crystal	symmetry	case	theory	remark	result
ZrTa2B6	P6/mmm	(0001) surface	ML-DFT-r2SCAN	-	γ_surf 3.03 J/m2
SnO2–Ga2O3–SiO2 glass (53.2 mol% SnO2, 26.6 mol% Ga2O3, 20.3 mol% SiO2)	-	-	ML-r2SCAN+rVV10	a learned potential made the glass	density 5.39 g/cc